* SrTa8Ni3O24 in No. 136: ML-HSE06 hybrid DFT static dielectric constant 42.0
* Zn10GaPS8O6 in No. 2: ML-r2SCAN meta-GGA static dielectric constant 9.1
* Rb3Er2SbS6 in C2/m: ML-r²SCAN+rVV10 static dielectric constant 21.7
* BeZn7Te4S4 in No. 166: ML-r2SCAN meta-GGA static dielectric constant 10.4
* LiIO4·3H2O in No. 186: ML-HSE06 hybrid DFT static dielectric constant 6.18
* NiZrO4 in No. 109: ML-r²SCAN+U and HSE06 static dielectric constant 33.0
* Ca3V2O8 in P21/c: ML-r2SCAN meta-GGA static dielectric constant 10.7
* SrGdMnFeO6 in P21: ML-PBEsol+U static dielectric constant 31.4